Values estimated by a neural network for real and hypothetical materials (not calculations)

| formula | space group | case | functional | remark | result |
|---|---|---|---|---|---|
| monoclinic Pu₅Se₈ | C2/m | neutral missing Pu atom (v(Pu)), Pu-rich limit | ML-r2SCAN meta-GGA | - | formation energy before relaxation 5.3 eV |
| monoclinic Bi₄GeAsSe₂ | P2/m | - | ML-r2SCAN+rVV10 | - | vl 3.07 km/s |
| tetragonal GaMnSrB | P4/nmm | - | ML-r2SCAN+rVV10 | - | d ln M/d ln V 0.76 |
| orthorhombic LaCa₆Sr₅ | Immm | - | ML-r2SCAN meta-GGA | - | cohesive energy Ec 2.03 eV/atom |
| tetragonal Ag₇MgBa₂ | P4̄m2 | - | ML-r2SCAN meta-GGA | - | lowest plasmon energy 7.2 eV |
| rhombohedral Ga₃AlLi₄O₈ | R3̄m | - | ML-r2SCAN+SOC | - | SOC-induced conduction-band spin splitting 0.0 meV |
| Ca14Hg2Sb16Te5S35 | P1 | - | ML-r2SCAN meta-GGA | - | effective mass of electrons along the crystallographic c axis 0.54 m_e |
| tetragonal Pt₂Pd₉Sb | P4/mmm | - | ML-r2SCAN meta-GGA | - | B/G 4.21 |
| monoclinic MnKCsBr₄ | P2₁/m | - | ML-r2SCAN+U+rVV10 shifted to the HSE06 gap | - | refractive index at 589 nm 1.75 |
| hexagonal Ti₂Cu₃Sc | P6/mmm | - | ML-r2SCAN meta-GGA | - | maximum local magnetic moment 0.69 μB |
| Sc4Pa2TcSn8W | P63/mmc | - | ML-r2SCAN meta-GGA | probably metallic, and in good metals electrons carry most of the heat | κL,min 0.613 W m⁻¹ K⁻¹ |
| tetragonal Pt₆Rh₂Mo | P4₂/mnm | - | ML-r2SCAN meta-GGA | - | Im ε_inter at ħω = 2 eV 37.3 |
| monoclinic RhIr₃Ag₄S₈ | Cc | - | ML-HSE06 hybrid DFT | - | predicted direct band gap with SOC 1.38 eV |
| monoclinic AgScO₅S | C2/c | - | ML-r2SCAN shifted to the HSE06 gap | - | direct optical absorption onset E_onset at 1 μm⁻¹ 4.89 eV |
| hexagonal BiInAs₂S₆ | P6₃/mmc | - | ML-r2SCAN+rVV10 | - | B/G 2.57 |
| tetragonal Zn₃CuCa₂Ge₄ | P4̄m2 | - | ML-r2SCAN meta-GGA | - | R at λ = 450 nm 52.0 % |
| orthorhombic C₁₇H₁₉BrO | Cmce | - | ML-r2SCAN+SOC | - | SOC-induced spin-splitting parameter α (conduction band) 0.0000 eV Å |
| TlF(100)/Al₅C₃N(0001) stack | - | - | ML-r2SCAN+rVV10 | - | minimum interfacial distance 2.83 Å |
| triclinic AlMg₂LaBa₂Te₇ | P1̄ | - | ML-r2SCAN+rVV10 shifted to the HSE06 gap | - | n(0) 2.55 |
| Ca(BF4)F | C2/c | - | ML-r2SCAN+SOC | - | electronic band gap at the r2SCAN+SOC level 7.93 eV |
| monoclinic GeSeS | P2₁/c | - | ML-r2SCAN, of the electrons alone, at long wavelengths | - | refractive index (RI) 2.40 |
| monoclinic SnSrSiS₄ | P2₁/m | - | ML-r2SCAN+rVV10 | - | V/N 24.2 Å³/atom |
| orthorhombic OsY₃C | Cmcm | - | ML-r2SCAN meta-GGA | - | σ_abs/V for a small spherical nanoparticle in water at λ = 400–700 nm 17.3 μm²/μm³ |
| monoclinic K₄UO₁₁C₃ | Cc | - | ML-r2SCAN meta-GGA | - | VB1–VB2 splitting 0.001 eV |